# A fitted model's guesses (not calculations)

Task: estimate the ML-r2SCAN result for FePt6Sn (P4/mmm).
Answer: plasma frequency 2.8 eV